Wherever a method is named below, the value is a machine-learned estimate of what it would give, not a calculation or measurement. Some random noise has been added.

Estimated HSE06 puts the binding energy for interstitial Nb and one O atom in an interstitial position side by side in Al2O3 (C2/m) (remark: all defects neutral) at 5.51 eV.
For the pair binding energy (energy of the isolated neutral defects minus that of the neutral pair) of the first-neighbour pair formed by a single Pd atom replacing In and the Ta_i defect in zinc-blende InP, estimated HSE06 yields 1.81 eV.
The estimated HSE06 functional places the neutral binding energy (referenced to the two isolated neutral defects, positive if pairing is favoured) for substitutional Al on the Cu site and Te at a site normally held by O side by side in Cu2O (Pn-3m) at -0.1 eV.
The estimated HSE06 result for the defect-defect binding energy of a single Bi atom replacing S and the O_S substitutional defect in adjacent positions in the monolayer WS2 lattice (remark: all defects neutral) is 0.1 eV.
With the estimated HSE06 functional, the neutral-pair binding energy for the nearest-neighbour pair of Al at a site normally held by Zr and one Mn atom in an interstitial position in Hf0.5Zr0.5O2 in hafnia's polar orthorhombic form, with Hf and Zr in alternate (001) planes works out to 5.44 eV.
Property: binding energy; system: B occupying one Al site in the first coordination shell of the S interstitial in AlAs (remark: all defects neutral); estimated HSE06 value: about 1.0 eV.
Method: estimated HSE06; property: defect-pair binding energy (all species neutral, positive for attraction); structure: the P_Ga substitutional defect and an interstitial S atom on neighbouring sites in β-Ga2O3; value: about 1.6 eV.
The table lists the estimated HSE06 defect-pair binding energy for a pair of adjacent defects in bulk 2H-WSe2 comprising the Ru_W substitutional defect and one W atom in an interstitial position (remark: all defects neutral) as 2.8 eV.
For reference, the estimated HSE06 pairing energy (isolated neutral defects minus neutral pair, positive if bound) for a complex of the Ca-on-Zn substitution and a vacant Se site at nearest-neighbour separation in zinc-blende ZnSe is about 1.4 eV.
